Neural-network predictions for known or invented materials (not simulated directly)

tetragonal BaTiN₂ in P4/nmm / ML-r²SCAN (remark: without LO-TO splitting) / ω_max(Γ) 767 cm⁻¹
cubic Ba₄Al₆O₁₂Se in I4̄3m / ML-r²SCAN (remark: without LO-TO splitting) / ω_max(Γ) 933 cm⁻¹